Estimates for ideal, clean interfaces

[estimated r2SCAN+rVV10] Ta5N6(10-10) on a NiSi3P4(100) substrate (remark: this method failed a lab check: work of separation): W_sep = 2.55 J m⁻²
[estimated r2SCAN+rVV10] PtSb(10-10) on a TaIrTe4(001) substrate: W_sep = 0.38 J m⁻²
[estimated r2SCAN+rVV10] R-3c LaCuO3(11-20) on Fm-3m CoSi2(110): W_sep = 4.01 J m⁻²
[estimated r2SCAN+rVV10] ZnTe(110) on a Rh2S3(010) substrate: W_sep = 0.96 J m⁻²